At the ML-r2SCAN meta-GGA level, PtVTa6 (I4/mmm, No. 139) shows an elastic constant C13 of 166 GPa. At the ML-r2SCAN meta-GGA level, GdSr21Sb7O40 (C2/m, No. 12) shows an elastic constant C13 of 65 GPa. At the ML-r2SCAN meta-GGA level, Mo4UP2 (P42/mnm, No. 136) shows an elastic constant C13 of 157 GPa. At the ML-r2SCAN meta-GGA level, AuPd3Co3CrCa4 (P1, No. 1) shows an elastic constant C13 of 50 GPa. According to ML-r2SCAN meta-GGA, ZnRhRu2Y4 (R-3m, No. 166) has an elastic constant C13 of 76 GPa. At the ML-r2SCAN meta-GGA level, Pd6Ag2NiSc3 (C2, No. 5) shows an elastic constant C13 of 101 GPa. According to ML-r2SCAN meta-GGA, Sc2Ba9Ge6S24 (R-3, No. 148) has an elastic constant C13 of 28 GPa. At the ML-r2SCAN meta-GGA level, SeScIn2P2 (P-3m1) shows an elastic constant C13 of 36 GPa.